Machine-learning estimates, not calculations

Calculations on the hexagonal niobium nitride (10-10)/tetragonal iron platinum (101) interface with ML-estimated r²SCAN+rVV10 yield a work of separation of 1.96 J/m².